At the ML-HSE06 with spin–orbit coupling level, the interface of InAlSb (In content 25%) with In₀.₂₅Al₀.₇₅As₀.₂₅Sb₀.₇₅ on a (110) AlSb substrate (remark: this method failed a lab check) shows an electron barrier from the first layer into the second of -0.11 eV.
According to ML-HSE06 with spin–orbit coupling, the interface of AlGaAs (Al content 75%) with In₀.₁₂₅Al₀.₄₃₇₅Ga₀.₄₃₇₅P on a (001) InP substrate (remark: this method failed a lab check) has an electron barrier from the first layer into the second of -0.23 eV.
According to ML-HSE06 with spin–orbit coupling, In0.8125Al0.1875As/AlAs0.625Sb0.375 on GaAs(110) (remark: this method failed a lab check) has an electron barrier from the first layer into the second of 0.31 eV.
At the ML-HSE06 with spin–orbit coupling level, the interface of AlGaP (Al content 68.75%) with InAlAs (In content 6.25%) on a (001) Al₀.₅Ga₀.₅As substrate (remark: this method failed a lab check) shows an electron barrier from the first layer into the second of 0.34 eV.